Learned estimates of DFT results (not calculations):

ML-r2SCAN meta-GGA run on Mg8 Na1 Ru4 Y1 in Pmmm, #47 finished: unscreened free-carrier plasma energy ħω_p = 3.2 eV
ML-r²SCAN+rVV10 and r²SCAN run on Ca1 Ge1 O4 in P-1, #2 finished: conduction-band polaron mass = 1.6 m₀
ML-r²SCAN+U run on Ba3 O24 P6 Ti2 Zr2 in P21/c, #14 finished: elastic stiffness C13 = 48 GPa
ML-r2SCAN meta-GGA run on TiAg4Sn in F-43m finished: intensity reflection coefficient at 650 nm = 65 %